According to ML-HSE06+D3, monoclinic SnSi2Se5 (space group P21/c) has a predicted band gap of 2.27 eV. At the ML-r²SCAN+rVV10 level, cubic SrCaAgBi intermetallic (space group F-43m) shows a predicted band gap of 0.08 eV. According to ML-DFT-r2SCAN, rhombohedral CaPt(SeO4)3 (space group R3c) has an electron effective mass of 2.67 m_e. According to ML-r²SCAN+rVV10, a-Ge0.17Te0.35S0.48 (remark: a learned potential made the glass) has a density of 3.91 g/cm³. According to ML-DFT-r2SCAN, a-SiMgOxNy (Si:Mg = 55:45, O:N = 70:30) (remark: a learned potential made the glass) has a predicted gap with tail states of 3.32 eV. At the ML-DFT-HSE06 level, monoclinic GdMgB5O10 (space group P21/c) shows a predicted band gap of 7.22 eV. At the ML-r²SCANh level, cubic Cd2V2O7 (cadmium pyrovanadate) (space group Fd-3m) shows a formation energy of -2.06 eV/atom. According to ML-DFT-r2SCAN, Zr10TaCrCo15 (space group Pmc21) has a shear modulus of 57 GPa. At the ML-r²SCAN+U level, orthorhombic YTi2O5 (yttrium titanium oxide) (space group Pmmn) shows a bulk modulus of 121 GPa. At the ML-DFT-r2SCAN level, hexagonal Ni6Zn2Ge (nickel zinc germanide) (space group P-62m) shows a predicted band gap of 0.00 eV. At the ML-DFT-r2SCAN level, the (301) surface of WGe2 (space group Pnma) shows a surface energy of 1.83 J/m2. According to ML-r²SCAN with HSE06 band edges, a film of Hf5Si3 on 4H-SiC (000-1) (remark: this method failed a lab check) has an electron barrier of 1.06 eV. According to ML-r²SCAN, from the Fermi surface, trigonal Ag3Cd2In intermetallic (space group P-3m1) has a mean plasma frequency of 7.92 eV. At the ML-DFT-HSE06 level, a C substitutional on O in trigonal Ag2InGaO4 (silver indium gallium oxide) (space group P-3m1) (remark: further charges may be stable) shows a transition level above valence band (0/-1) of 1.55 eV. According to ML-r²SCAN+rVV10, tetragonal Hf2Ge2SbTe (space group P4/nmm) has a formation energy of -0.66 eV/atom. According to ML-r²SCAN+rVV10 with HSE06 band edges, a S-site vacancy in monoclinic Rb2BaZn2S4 (rubidium barium zinc sulfide) (space group C2/m) (Δμ at the growth limit of lowest defect ΔHf) (remark: further charges may be stable) has a formation energy with Fermi level in mid gap of 1.22 eV. At the ML-DFT-r2SCAN level, orthorhombic CsCu intermetallic (space group Cmmm) shows a resistivity at 300 K of 36.3 μΩ cm. According to ML-DFT-r2SCAN, LaSc2AlO6 (space group Pna21) has a predicted band gap of 4.76 eV. At the ML-DFT-HSE06 level, the (010) surface of MgBe2S3 (space group Imm2) (from the bulk band edges) shows an ionization potential of 6.87 eV. At the ML-r²SCAN and r²SCAN+rVV10 level, hexagonal HoHCl2 (space group P63/mmc) shows an electronic permittivity of 3.70. According to ML-DFT-r2SCAN, largely disordered SrW on amorphous HfO2 with 7 O/nm² between them (remark: a learned potential made the glass) has a unrelaxed work of separation of 2.79 J/m². According to ML-DFT-r2SCAN, cubic BiAlO3 (bismuth aluminum oxide) (space group Pm-3m) (remark: without LO-TO splitting) has a highest zone-center phonon of 569 cm-1. At the ML-DFT-r2SCAN level, a-Sn0.61Mg0.32Zr0.07O1.68 (remark: a learned potential made the glass) shows a static dielectric constant of 14.2. According to ML-DFT-HSE06, antisite Ga on the N sublattice in monoclinic ordered Ga0.875Sc0.125N (space group Cm) (remark: further charges may be stable) has a transition level above valence band (+1/0) of 2.02 eV. At the ML-DFT-r2SCAN level, a film of Nb3Te4 on InAlAs2 (110) shows an interface energy of 0.72 J/m². According to ML-DFT-r2SCAN, triclinic Cs2Zn3Po2PbO11 (space group P1) has an electron effective mass of 1.33 m_e. At the ML-DFT-r2SCAN level, the (010) surface of HfZr5Rh6 (space group C2/m) shows a work function of 3.90 eV. According to ML-DFT-r2SCAN, the (011) surface of W5RhIr6 (space group Immm) has a surface energy of 3.28 J/m2. According to ML-DFT-r2SCAN, the (100) facet of orthorhombic TlPb2InSe4 (thallium lead indium selenide) (space group Cmmm) has an ionization potential of 4.71 eV. At the ML-DFT-r2SCAN level, tetragonal ScIn2Ga intermetallic (space group I4/mmm) shows a formation energy of -0.38 eV/atom. According to ML-RPBE, the (0001) facet of trigonal TaNi3Ga2 intermetallic (space group P-3m1) has an adsorption energy of OH by RPBE of -0.09 eV. According to ML-DFT-HSE06, SrCaTi4O8 (space group I41/a) has a predicted band gap of 1.92 eV.